Output of a DFT surrogate for known or invented materials:

Q: What does ML-HSE06 + SOC give for an In₀.₃₇₅Al₀.₆₂₅P/AlAs₀.₉₃₇₅P₀.₀₆₂₅ heterostructure, pseudomorphic on GaAs(001) (remark: this method failed a lab check)?
A: The electron barrier from the first layer into the second is 0.07 eV.

Task: estimate the ML-HSE06 + SOC result for an In₀.₃₇₅Al₀.₆₂₅As/AlAs₀.₇₅Sb₀.₂₅ heterostructure, pseudomorphic on In₀.₂₅Ga₀.₇₅As(001) (remark: this method failed a lab check).
Answer: electron barrier from the first layer into the second -0.06 eV

Task: estimate the ML-HSE06 + SOC result for In0.875Ga0.125As/AlAs on GaAs(001) (remark: this method failed a lab check).
Answer: electron barrier from the first layer into the second 0.73 eV

Task: estimate the ML-HSE06 + SOC result for a GaSb/InP₀.₅₆₂₅Sb₀.₄₃₇₅ heterostructure, pseudomorphic on InAs(001) (remark: this method failed a lab check).
Answer: electron barrier from the first layer into the second -0.44 eV

Q: What does ML-HSE06 + SOC give for an In₀.₂₅Al₀.₇₅P/In₀.₁₈₇₅Ga₀.₈₁₂₅As heterostructure, pseudomorphic on GaAs(001) (remark: this method failed a lab check)?
A: The electron barrier from the first layer into the second is -0.12 eV.

Task: estimate the ML-HSE06 + SOC result for an In₀.₇₅Ga₀.₂₅As₀.₅₆₂₅P₀.₄₃₇₅/In₀.₆₂₅Ga₀.₃₇₅As heterostructure, pseudomorphic on InP(001) (remark: this method failed a lab check).
Answer: electron barrier from the first layer into the second -0.17 eV

Q: What does ML-HSE06 + SOC give for a Hg₀.₁₂₅Zn₀.₄₃₇₅Cd₀.₄₃₇₅S₀.₄₃₇₅Te₀.₅₆₂₅/ZnSe₀.₃₁₂₅Te₀.₆₈₇₅ heterostructure, pseudomorphic on InP(001) (remark: this method failed a lab check)?
A: The electron barrier from the first layer into the second is 0.72 eV.

Q: What does ML-HSE06 + SOC give for GaAs0.25Sb0.75/GaAs0.0625Sb0.9375 on InAs(001) (remark: this method failed a lab check)?
A: The electron barrier from the first layer into the second is 0.20 eV.

Task: estimate the ML-HSE06 + SOC result for an Al₀.₆₂₅Ga₀.₃₇₅As₀.₅Sb₀.₅/Al₀.₅Ga₀.₅As₀.₂₅Sb₀.₇₅ heterostructure, pseudomorphic on InP(001) (remark: this method failed a lab check).
Answer: electron barrier from the first layer into the second -0.01 eV

Task: estimate the ML-HSE06 + SOC result for In0.375Al0.625P/GaAs0.125P0.875 on GaAs(001) (remark: this method failed a lab check).
Answer: electron barrier from the first layer into the second 0.03 eV

Task: estimate the ML-HSE06 + SOC result for an In₀.₇₅Ga₀.₂₅As/Hg₀.₆₂₅Cd₀.₃₇₅S₀.₂₅Se₀.₇₅ heterostructure, pseudomorphic on GaP₀.₁₈₇₅Sb₀.₈₁₂₅(001) (remark: this method failed a lab check).
Answer: electron barrier from the first layer into the second -0.38 eV

Q: What does ML-HSE06 + SOC give for an In₀.₅₆₂₅Ga₀.₄₃₇₅P/Al₀.₅Ga₀.₅As heterostructure, pseudomorphic on AlAs₀.₇₅Sb₀.₂₅(001) (remark: this method failed a lab check)?
A: The electron barrier from the first layer into the second is 0.27 eV.

Q: What does ML-HSE06 + SOC give for an AlAs/Zn₀.₈₇₅Mg₀.₁₂₅Se heterostructure, pseudomorphic on GaAs(110) (remark: this method failed a lab check)?
A: The electron barrier from the first layer into the second is -0.16 eV.

Task: estimate the ML-HSE06 + SOC result for an In₀.₉₃₇₅Al₀.₀₆₂₅P/GaAs heterostructure, pseudomorphic on GaAs(001) (remark: this method failed a lab check).
Answer: electron barrier from the first layer into the second 0.06 eV

Q: What does ML-HSE06 + SOC give for Al0.375Ga0.625As0.4375Sb0.5625/In0.8125Ga0.1875As on GaSb(001) (remark: this method failed a lab check)?
A: The electron barrier from the first layer into the second is -0.84 eV.

Q: What does ML-HSE06 + SOC give for an In₀.₃₇₅Al₀.₀₆₂₅Ga₀.₅₆₂₅P/Al₀.₇₅Ga₀.₂₅As₀.₃₇₅P₀.₆₂₅ heterostructure, pseudomorphic on GaAs(001) (remark: this method failed a lab check)?
A: The electron barrier from the first layer into the second is -0.31 eV.

Q: What does ML-HSE06 + SOC give for a Hg₀.₁₂₅Mg₀.₈₇₅S₀.₁₈₇₅Se₀.₅Te₀.₃₁₂₅/ZnTe heterostructure, pseudomorphic on InP(001) (remark: this method failed a lab check)?
A: The electron barrier from the first layer into the second is 0.83 eV.

Task: estimate the ML-HSE06 + SOC result for a GaP₀.₆₂₅Sb₀.₃₇₅/In₀.₅Al₀.₅As heterostructure, pseudomorphic on GaSb(110) (remark: this method failed a lab check).
Answer: electron barrier from the first layer into the second 0.09 eV

Task: estimate the ML-HSE06 + SOC result for a CdS/In₀.₈₇₅Al₀.₁₂₅As heterostructure, pseudomorphic on GaSb(001) (remark: this method failed a lab check).
Answer: electron barrier from the first layer into the second -0.21 eV

Task: estimate the ML-HSE06 + SOC result for Ge/In0.3125Ga0.6875As0.5P0.5 on GaAs(001) (remark: this method failed a lab check).
Answer: electron barrier from the first layer into the second 0.03 eV

Q: What does ML-HSE06 + SOC give for an In₀.₂₅Al₀.₅Ga₀.₂₅N/In₀.₁₂₅Al₀.₈₇₅N heterostructure, pseudomorphic on Al₀.₇₅Ga₀.₂₅N(0001) (remark: this method failed a lab check)?
A: The electron barrier from the first layer into the second is 0.83 eV.

Task: estimate the ML-HSE06 + SOC result for a CdS₀.₄₃₇₅Se₀.₃₁₂₅Te₀.₂₅/ZnTe heterostructure, pseudomorphic on GaSb(001) (remark: this method failed a lab check).
Answer: electron barrier from the first layer into the second 1.23 eV

Q: What does ML-HSE06 + SOC give for an Al₀.₁₈₇₅Ga₀.₈₁₂₅As₀.₃₇₅P₀.₆₂₅/Al₀.₂₅Ga₀.₇₅As₀.₈₁₂₅P₀.₁₈₇₅ heterostructure, pseudomorphic on GaAs(001) (remark: this method failed a lab check)?
A: The electron barrier from the first layer into the second is 0.10 eV.

Task: estimate the ML-HSE06 + SOC result for MgS/In0.3125Al0.4375Ga0.25As0.75P0.25 on InP(001) (remark: this method failed a lab check).
Answer: electron barrier from the first layer into the second -0.51 eV